Estimated by a model fitted to DFT

When the As–S complex (AsAl–SN) in w-aluminum nitride is calculated with ML-estimated HSE06, the complex binding energy for neutral defects (positive = bound) is 1.69 eV. When the F–Li complex (FO–LiZr) in monoclinic HZO (space group #7) (an ordered alloy) is calculated with ML-estimated HSE06, the complex binding energy for (F_O–Li_Zr)^1+ from F_O^1+ + Li_Zr^0 (positive = bound) is 0.67 eV.